Estimates, from a fitted model

Columns: ML-estimated band gap [electronvolts]; ML-estimated Young's modulus [gigapascals]
Ta11Ni5O30: 3.50 233
RbSb3Cl10: 3.66 17.8
LiGa0.77In0.23Te2: 1.88 32.2
CsNi0.3Cd0.7Br3: 2.82 22.6
Rb3BSb2: 1.69 16.4
TaIn3Ni3Se2S2: 0.50 74
Cd0.7SZn0.3: 2.68 58
ErHSeO5: 4.93 93
AgScTe2: 0.79 54
Al4BeYb2O10: 4.15 262
CsGeAl3O7: 6.08 108
GaNb4O0.16S7.84: 0.11 112
BaZnSeO: 3.33 78
SnBi4Se7: 0.40 52
CsZrCu0.95Ag0.05Se3: 0.90 51
Ag5Se2Cl: 1.06 30.5